## CaMg2As2(0001) on a hexagonal GaN(0001)A substrate
ML-r2SCAN+rVV10 with HSE06 band edges results
valence offset (film less substrate): 1.4 eV

## In2O3(110) on a NaNO3(10-14) substrate
ML-r2SCAN+rVV10 with HSE06 band edges results
valence offset (film less substrate): 1.2 eV

## Fd-3m MgAl2O4(100) on I-42d CuInSe2(110)
ML-r2SCAN+rVV10 with HSE06 band edges results
valence offset (film less substrate): -3.6 eV

## AlN(10-10) on a GaAs(110) substrate
ML-r2SCAN+rVV10 with HSE06 band edges results
valence offset (film less substrate): -2.3 eV

## Ba5Ta4O15(0001) on a Si(100) substrate
ML-r2SCAN+rVV10 with HSE06 band edges results
valence offset (film less substrate): -2.4 eV

## KCl(100) on a Sr3SiO(100) substrate
ML-r2SCAN+rVV10 with HSE06 band edges results
valence offset (film less substrate): -5.9 eV

## SrIn2P2(0001) on a CdTe(110) substrate
ML-r2SCAN+rVV10 with HSE06 band edges results
valence offset (film less substrate): 0.8 eV

## Li2S(110) on an AgI(110) substrate
ML-r2SCAN+rVV10 with HSE06 band edges results
valence offset (film less substrate): -0.6 eV

## OsP2(101) on a trigonal SiO2(01-11) substrate
ML-r2SCAN+rVV10 with HSE06 band edges results
valence offset (film less substrate): 3.6 eV

## Na2Se(110) on a TiCoSb(110) substrate
ML-r2SCAN+rVV10 with HSE06 band edges results
valence offset (film less substrate): -2.3 eV

## Na2HgO2(110) on a BaF2(110) substrate
ML-r2SCAN+rVV10 with HSE06 band edges results
valence offset (film less substrate): 3.4 eV

## OsSi(100) on an InGaSb2(001) [zincblende (100)] substrate
ML-r2SCAN+rVV10 with HSE06 band edges results
valence offset (film less substrate): -0.1 eV